Rough figures, taken from calculations and perturbed at random

approximate HSE06 run on baddeleyite-type HfO₂, C replacing O adjacent to a vacancy on the O sublattice (CO–VO) finished: (-/2-) charge transition level below the CBM = 0.77 eV
approximate HSE06 run on 4H-SiC, Mg replacing Si adjacent to O replacing C (MgSi–OC) (remark: at or just beyond a band edge in HSE06) finished: (2+/+) charge transition level below the CBM = 3.36 eV